Rough figures, taken from calculations and perturbed at random.

For migration of the Cl_O–Vac_O pair in rock-salt MgO (Fm-3m, cubic, charge state +1) (remark: At the highest saddle the closed shell isn't the lowest electronic state), we find the approximate r2SCAN ΔE_m for 3D migration to be about 4.23 eV.
Modelling migration of the Si_Nb–Vac_Nb pair in bcc Nb (Im-3m, cubic) with approximate r2SCAN, one finds that the energy of the highest saddle point for an impurity jump is 0.38 eV.
The approximate HSE06 result for the complex binding energy (neutral pair from neutral constituents, energy cost of separating the pair) of the Zn–Cr complex (Zn_Si–Cr_i) in c-Si is about 2.41 eV.
The complex binding energy (Al_Hf (q = -1) + H_i (q = +1) → (Al_Hf–H_i) (q = 0), energy cost of separating the pair) for the Al–H complex (Al_Hf–H_i) in polar orthorhombic HfO2 (Pca2_1, orthorhombic), according to approximate r2SCAN, is 1.10 eV.
Approximate HSE06 complex binding energy (E_F = E_v + E_g/2, energy cost of separating the pair) for O on S's site next to interstitial H in 2H-MoS2 (P63/mmc): 1.2 eV.
The entry for a Σ9(114) grain boundary in Mo with O in hole 3 and O for its roomy atom and O for its tight atom records the approximate r2SCAN average segregation energy per defect as about -2.07 eV.
In approximate r2SCAN, the impurity segregation energy (interface minus bulk Si0.5Ge0.5) associated with the Si0.5Ge0.5/Si(111) interface containing Br interstitials (1.95×10¹⁴ per cm²) (remark: another sort of site lies lower; the alloy is an ordered stand-in) is about 0.09 eV.
The entry for Ga migration by the vacancy mechanism in AlAs (F-43m, zinc-blende, on Al's site, paired with a vacancy of Al, charge -3) records the approximate HSE06 ΔE_m for 3D migration as about 1.86 eV.
For the metastable (+/0) thermodynamic transition level above the valence band edge for C on O's site next to W on Hf's site in HfZrO4 (Pc, an ordered alloy), the approximate HSE06 value is about 1.77 eV.
Our approximate r2SCAN estimate of the ΔE_m for 3D migration for diffusion of interstitial Cu in 4H-CSi (P6_3mc, hexagonal, charge state +1) is about 0.9 eV.
Approximate r2SCAN predicts the solute–vacancy binding energy E_b (E_b > 0 for attraction) for vacancy-mediated vanadium diffusion on the Ag sublattice in fcc Ag (Fm-3m, cubic) to be 0.09 eV.
